Within ML-r2SCAN and r2SCAN+rVV10, Rb3Be2Cd3I13 (Pnma, no. 62) is found to have an optical dielectric constant of 3.7.